- Ho₃LaO₄S₂ [P3̄m1, no. 164]: ML-r2SCAN, quasi-harmonic to first order average linear CTE at 300 K (r2SCAN) 8.4 ppm/°C
- CaGeO₄Zn [Pnma, no. 62]: ML-DFT-r2SCAN αV/3 at 300 K 9.0 ppm/°C
- Ba₇Pt₅ [Cmme, no. 67]: ML-r2SCAN, quasi-harmonic to first order average linear CTE at 300 K (r2SCAN) 14.8 ppm/°C
- LaAl4Si3 [Cmcm]: ML-DFT-r2SCAN αV/3 at 300 K 12.5 ppm/°C
- DyPbScSe₄ [Pnma, no. 62]: ML-r2SCAN, quasi-harmonic to first order average linear CTE at 300 K (r2SCAN) 13.9 ppm/°C
- B₅In₃Mo [P6/mmm, no. 191]: ML-r2SCAN, quasi-harmonic to first order average linear CTE at 300 K (r2SCAN) 11.8 ppm/°C
- CdO₂TeZn₂ [P1, no. 1]: ML-DFT-r2SCAN αV/3 at 300 K 5.9 ppm/°C
- CdTiO3 [Pnma]: ML-r2SCAN, quasi-harmonic to first order average linear CTE at 300 K (r2SCAN) 10.4 ppm/°C
- AsBa₈N₄ [C2/m, no. 12]: ML-r2SCAN, quasi-harmonic to first order average linear CTE at 300 K (r2SCAN) 14.0 ppm/°C
- yttrium metaphosphate (YP₃O₉) [Pbam, no. 55]: ML-DFT-r2SCAN αV/3 at 300 K 5.3 ppm/°C
- TiMn2Ga4 [I4/mmm]: ML-r2SCAN, quasi-harmonic to first order average linear CTE at 300 K (r2SCAN) 15.8 ppm/°C
- O₆Sr₅V [C2/m, no. 12]: ML-r2SCAN+U αV/3 at 300 K 12.7 ppm/°C
- CaCrAu10 [Pmmm]: ML-r2SCAN, quasi-harmonic to first order average linear CTE at 300 K (r2SCAN) 16.4 ppm/°C
- CNiSiY [P4/nmm, no. 129]: ML-DFT-r2SCAN αV/3 at 300 K 8.1 ppm/°C
- MgMn6P4 [P-6m2]: ML-r2SCAN, quasi-harmonic to first order average linear CTE at 300 K (r2SCAN) 15.1 ppm/°C
- Al₄As₁₂Ga₃In₉P₄ [P4̄3m, no. 215]: ML-r2SCAN+rVV10 αV/3 at 300 K 5.1 ppm/°C